Estimated by a model fitted to DFT

estimated r²SCAN+rVV10 predicts that the hexagonal Co(10-10)/Sb2Te2Se(0001) interface (remark: this method failed a lab check: work of separation) has a work of separation of 1.32 J m⁻².
estimated r²SCAN+rVV10 predicts that the Mo3B2(100)/HfSiO4(110) interface (remark: this method failed a lab check: work of separation) has a work of separation of 1.42 J m⁻².